At the ML-r2SCAN+rVV10 with HSE06 band edges level, a face-centered cubic Pt (111)/monoclinic LaTaO4 (100) stack (remark: this method failed a lab check) shows an n-SBH of 1.86 eV. According to ML-r2SCAN+rVV10 with HSE06 band edges, a hexagonal SrPd5 (10-10)/cubic KCl (100) stack (remark: this method failed a lab check) has an n-SBH of 2.58 eV. According to ML-r2SCAN+rVV10 with HSE06 band edges, a trigonal PtSe2 (0001)/cubic antiperovskite Ca3PN (110) stack (remark: this method failed a lab check) has an n-SBH of 1.71 eV. At the ML-r2SCAN+rVV10 with HSE06 band edges level, an orthorhombic YSi (010)/tetragonal AgAlSe2 (110) stack (remark: this method failed a lab check) shows an n-SBH of 0.62 eV. According to ML-r2SCAN+rVV10 with HSE06 band edges, a face-centered cubic Pd (100)/tetragonal MgSiAs2 (001) stack (remark: this method failed a lab check) has an n-SBH of 1.01 eV. At the ML-r2SCAN+rVV10 with HSE06 band edges level, Fd-3m SrPd2(100) on Ama2 Sr2GeSe4(100) (remark: this method failed a lab check) shows an n-SBH of 0.44 eV. According to ML-r2SCAN+rVV10 with HSE06 band edges, a hexagonal WC (10-10)/body-centered cubic Ag3PO4 (110) stack (remark: this method failed a lab check) has an n-SBH of 0.62 eV. At the ML-r2SCAN+rVV10 with HSE06 band edges level, Pm-3n Nb3Au(110) on P42/mnm GeO2(100) (remark: this method failed a lab check) shows an n-SBH of -0.11 eV. According to ML-r2SCAN+rVV10 with HSE06 band edges, P63/mmc WB2(0001) on I-42m Cu2ZnGeSe4(001) (remark: this method failed a lab check) has an n-SBH of 0.28 eV. At the ML-r2SCAN+rVV10 with HSE06 band edges level, a CrB-type TaB (001)/orthorhombic Ca2Sn (001) stack (remark: this method failed a lab check) shows an n-SBH of 0.45 eV. At the ML-r2SCAN+rVV10 with HSE06 band edges level, P6/mmm YSi2(10-10) on Amm2 KNbO3(100) (remark: this method failed a lab check) shows an n-SBH of -0.03 eV. At the ML-r2SCAN+rVV10 with HSE06 band edges level, a CrB-type NiB (010)/orthorhombic Ag2O3 (110) stack (remark: this method failed a lab check) shows an n-SBH of 0.29 eV. According to ML-r2SCAN+rVV10 with HSE06 band edges, a TaN (10-10) [P-6m2]/orthorhombic AlInN2 (100) [wurtzite (11-20)] stack (remark: this method failed a lab check) has an n-SBH of 0.32 eV. According to ML-r2SCAN+rVV10 with HSE06 band edges, an orthorhombic ScGe (111)/ZnIn2O4 (111) [Fd-3m] stack (remark: this method failed a lab check) has an n-SBH of -0.47 eV. At the ML-r2SCAN+rVV10 with HSE06 band edges level, a face-centered cubic Pd (111)/monoclinic Al2O3 (100) stack (remark: this method failed a lab check) shows an n-SBH of 3.08 eV. At the ML-r2SCAN+rVV10 with HSE06 band edges level, a hexagonal TaS2 (0001)/sodalite-type Ca4Al6O13 (100) stack (remark: this method failed a lab check) shows an n-SBH of 4.11 eV. According to ML-r2SCAN+rVV10 with HSE06 band edges, a tetragonal Pt2Si (101)/orthorhombic Ag2SiO3 (001) stack (remark: this method failed a lab check) has an n-SBH of 0.79 eV. At the ML-r2SCAN+rVV10 with HSE06 band edges level, a tetragonal W2B (001)/hexagonal CdSe (11-20) stack (remark: this method failed a lab check) shows an n-SBH of -0.38 eV. According to ML-r2SCAN+rVV10 with HSE06 band edges, a hexagonal BaAg5 (11-21)/tetragonal Sr2TiO4 (001) stack (remark: this method failed a lab check) has an n-SBH of 0.48 eV. According to ML-r2SCAN+rVV10 with HSE06 band edges, Fm-3m Cu(100) on Pmn21 Ag3PS4(100), fit 2 (remark: this method failed a lab check) has an n-SBH of 0.94 eV. According to ML-r2SCAN+rVV10 with HSE06 band edges, P63/mmc La(0001) on R-3m RbTmO2(10-14) (remark: this method failed a lab check; 4f levels left out) has an n-SBH of 0.82 eV. At the ML-r2SCAN+rVV10 with HSE06 band edges level, P63/m Ti3Se4(10-10) on Cmcm SnSe(111) (remark: this method failed a lab check) shows an n-SBH of 0.01 eV. At the ML-r2SCAN+rVV10 with HSE06 band edges level, Fm-3m NdSb(100) on P-1 Fe3Al2Si3(001) (remark: this method failed a lab check; 4f levels left out) shows an n-SBH of 0.85 eV. At the ML-r2SCAN+rVV10 with HSE06 band edges level, a β-Mn-type Mo3Al2C (110)/trigonal SiO2 (10-10) stack (remark: this method failed a lab check) shows an n-SBH of 3.21 eV. According to ML-r2SCAN+rVV10 with HSE06 band edges, R-3m Ti5Al2C3(0001) on Cm ScAl3N4(010) [wurtzite (11-20)] (remark: this method failed a lab check) has an n-SBH of 1.73 eV. According to ML-r2SCAN+rVV10 with HSE06 band edges, Pm-3m BaMoO3(111) on I41/a BaWO4(001) (remark: this method failed a lab check) has an n-SBH of 1.22 eV. According to ML-r2SCAN+rVV10 with HSE06 band edges, P4/mmm MnPd(001) on Fm-3m BaO(100) (remark: this method failed a lab check) has an n-SBH of 0.51 eV. According to ML-r2SCAN+rVV10 with HSE06 band edges, a tetragonal TaO2 (100)/trigonal La2O3 (01-11) stack (remark: this method failed a lab check) has an n-SBH of 1.62 eV. According to ML-r2SCAN+rVV10 with HSE06 band edges, a trigonal PtSe2 (0001)/tetragonal SnO2 (110) stack, lattice match 4 (remark: this method failed a lab check) has an n-SBH of -0.26 eV. According to ML-r2SCAN+rVV10 with HSE06 band edges, a tetragonal Nb3B2 (100)/triclinic HfZrO4 (001) [baddeleyite (001)] stack, lattice match 2 (remark: this method failed a lab check) has an n-SBH of 1.22 eV. According to ML-r2SCAN+rVV10 with HSE06 band edges, P63/mmc Ti(0001) on Pmn21 Ag3PS4(010) (remark: this method failed a lab check) has an n-SBH of 1.35 eV. At the ML-r2SCAN+rVV10 with HSE06 band edges level, a cubic V3Sn (111)/rhombohedral CaCO3 (0001) stack (remark: this method failed a lab check) shows an n-SBH of 2.51 eV.